ML-r2SCAN+rVV10 with HSE06 band edges gives the LaScO3(100)/TiAl(101) interface an n-type Schottky barrier height of 1.5 eV.
ML-r2SCAN+rVV10 with HSE06 band edges predicts that the Si-terminated La2SiO5(010)/Ta(110) interface has an n-type Schottky barrier height of 1.7 eV.
ML-r2SCAN+rVV10 with HSE06 band edges gives the KCl(110)/Pd(111) interface an n-type Schottky barrier height of 3.1 eV.
ML-r2SCAN+rVV10 with HSE06 band edges gives Cr(110) on YOF(0001) (rhombohedral oxyfluoride structure) an n-type Schottky barrier height of 2.4 eV.